# Neural-network predictions for materials that may not exist (not simulated directly)

When Na₃B₇O₁₂ [P1̄] is calculated with ML-PBE0, the static dielectric constant is 5.55.
When palladium dissolved at low concentration in Al [P6₃/mmc] is calculated with ML-r2SCAN meta-GGA, the heat of solution ΔH_sol from the pure element is -1.43 eV.
We ran ML-r2SCAN meta-GGA on IrSn/4H-SiC(0001) and found that its specific interfacial energy is 1.19 J/m2.
We ran ML-r2SCAN meta-GGA on OsRe₂C [P6̄m2] and found that its compression modulus is 367 GPa.
We ran ML-r2SCAN meta-GGA on the (10-10) surface of W10Sn6Si [P-31m] and found that its E_vac − EF is 4.58 eV.
We ran ML-r²SCAN+rVV10 on tetragonal SnO₂(110) on top of cubic Li₂Te(111) (remark: this method failed a lab check) and found that its work of separation is 0.87 J/m2.
When a-Si₀.₆₄Al₀.₂₂Y₀.₁₄O₀.₉₁N₀.₆₁ is calculated with ML-r2SCAN meta-GGA (remark: a learned potential made the glass), the estimated gap with tail states is 3.49 eV.
We ran an ML model of a dielectric-dependent hybrid + spin-orbit coupling on the KTaₓNb₁₋ₓO₃ (x = 0.25)/Sr₀.₅Pb₀.₅Sn₀.₅Ti₀.₅O₃ heterojunction, pseudomorphic on SrZr₀.₅Sn₀.₅O₃(001) (remark: this method failed a lab check) and found that its valence-band edge of the first layer above that of the second layer is -0.43 eV.
We ran ML-r²SCAN+rVV10 on SnNiLa₂S₆ [P1̄] (temp. 300 K) and found that its phonon thermal conductivity of the isotopically pure crystal is 1.71 W/mK.
When an Al atom occupying a Si lattice site in Ga₂MgSiN₄ [I4̄2m] is calculated with ML-r²SCAN with HSE06 band edges (remark: further charges may be stable), the (0/−) thermodynamic transition level above the valence band edge is 0.86 eV.
We ran ML-RPBE on the (120) surface of Ca7CuZn8O16 [P21] and found that its RPBE ΔE_ads(*H) is -0.64 eV.
We ran ML-r2SCAN meta-GGA on Tl₃ZrY₂Sr₃ (311̄) [Cm] and found that its energy of adsorption of OH (r²SCAN meta-GGA) is -2.69 eV.